# Properties predicted by machine learning for possibly hypothetical materials (not simulated directly)

SrGeTeO₆ in P312, substitutional Ba on the Te site (Ba_Te)
functional: ML-HSE06 hybrid DFT
remark: further charges may be stable
(1+/0) donor level above the valence band: 1.53 eV

Zn(0001) on top of YAlO₃(001)
functional: ML-r2SCAN+rVV10 with HSE06 band edges
electron Schottky barrier: 3.28 eV

Cs₂LiNbS₄ in Fddd
functional: an ML model of an optimally tuned hybrid with spin-orbit coupling
predicted electronic band gap: 4.50 eV

Ag₂In₂GeSe₆ in Cc
functional: ML-r2SCAN+rVV10
average LTC at 300 K excluding isotope scattering, from r2SCAN Boltzmann transport calculations: 0.55 W/(m K)